| Compound | Space group | Case | Method | Remark | Result |
|---|---|---|---|---|---|
| Ba$_x$Pb$_{1-x}$HfO$_3$ (x = 0.5)/AgTaO$_3$ (substrate: LaAl$_{0.75}$Sc$_{0.25}$O$_3$(001)) | - | - | an ML model of a dielectric-dependent hybrid with spin–orbit coupling | this method failed a lab check | conduction band offset ΔE$_c$ (positive if lower in the first layer) -0.6 eV |
| amorphous SiO$_2$-TiO$_2$-Ta$_2$O$_5$ (molar ratio 82.7:12.6:4.7) | - | - | ML-r2SCAN+rVV10 | a learned potential made the glass | E-modulus 64 GPa |
| LuY$_2$PtC | C2/m | single Lu ↔ Pt site swap, charge: 0 | ML-r²SCAN | - | close anti-site pair energy 3.5 eV |
| amorphous In52Ga29Zn12Hf7 oxide | - | - | ML-r2SCAN+rVV10 | a learned potential made the glass | mass density (ρ) 6.6 g/cm^3 |
| amorphous Fe$_{58}$B$_{24}$Si$_{18}$ | - | - | ML-r²SCAN | a learned potential made the glass; the modulus is about 15% above a fully relaxed glass's | E-modulus 195 GPa |
| triclinic NaPu2F8 | P-1 | - | ML-r2SCAN+U | - | predicted VBM–CBM gap 0.0 eV |
| NaAgGeN$_2$ | P$\bar{1}$ | - | ML-r²SCAN | - | electron effective mass 0.3 m_e |
| La2FeNi2Ir4 | P21/m | - | ML-r²SCAN | - | electrical resistivity at 300 K 80 μΩ cm |
| SnGe2O6 | C2/c | interstitial Sb | an ML model of the study of a defect (r2SCAN, against HSE06's band edges) | further charges may be stable | ΔE$_f$ of the defect at midgap under optimal growth conditions for its formation 0.5 eV |
| Pd$_4$PtCu$_4$ | I4/mmm | (110) facet | ML-r²SCAN | - | surface energy per unit area 1.7 J m-2 |
| In$_{31}$ZrTe$_{16}$O$_{32}$ | Cm | (100) facet | ML-r2SCAN+rVV10 | - | surface energy per unit area 0.6 J m-2 |
| Ag$_3$NbBi$_4$ | P$\bar{4}$3m | (100) facet, from the bulk band edges | ML-r2SCAN+rVV10 | - | ionisation energy 4.4 eV |
| strontium zirconate | Pnma | vacancy-mediated Sr self-diffusion, ion charge: 2, path: the easiest | ML-HSE06 on a learned potential's paths | - | migration energy 3.3 eV |
| P6/mmm TaB$_2$(0001)/Aea2 Si$_2$CN$_4$(100) Schottky contact | - | - | ML-r2SCAN+rVV10 with HSE06 band edges | this method failed a lab check | electron injection barrier 2.9 eV |
| ordered Hf$_{0.5}$Zr$_{0.5}$Mg$_2$BiO$_6$ | C2/c | Hf interstitial, in the growth that favours it most | ML-r2SCAN with HSE06 band edges | further charges may be stable | defect formation energy with E$_F$ halfway between the VBM and CBM 3.7 eV |
| YbGeN$_2$ | I$\bar{4}$2d | (211) facet, from the bulk band edges | ML-HSE06 | - | ionisation energy 4.2 eV |
| lithium hexathiohypodiphosphate | P$\bar{3}$m1 | - | ML-r2SCAN+rVV10 | - | predicted VBM–CBM gap 3.0 eV |
| amorphous B52C48 at 2.952 g/cm³ | - | - | ML-r2SCAN+rVV10 | a learned potential made the glass | formation energy per atom 0.4 eV/atom |
| I4/mmm MoSi$_2$(001)/Ia$\bar{3}$ Ho$_2$O$_3$(100) Schottky contact | - | - | ML-r2SCAN+rVV10 with HSE06 band edges | this method failed a lab check; 4f levels left out | electron injection barrier 2.1 eV |
| Cd$_3$Zn$_{12}$MnSe$_{16}$ | I$\bar{4}$3m | - | ML-HSE06 | - | predicted VBM–CBM gap 2.2 eV |
| Ca$_2$BeGe$_2$O$_7$ | P$\bar{4}$2$_1$m | - | ML-r2SCAN+rVV10 | - | E$_f$ -2.6 eV/atom |
| Fe9Ni16Ag2In | P4/mmm | - | ML-r²SCAN | - | E$_f$ 0.0 eV/atom |
| Zn0.4375Mg0.5625S0.875Se0.125/Si on Ge(001) | - | - | ML-HSE06 with spin–orbit coupling | this method failed a lab check | conduction band offset ΔE$_c$ (positive if lower in the first layer) -0.8 eV |
| LaSbS$_3$ | Pnma | - | ML-r²SCAN | - | ε$_{inf}$ 9 |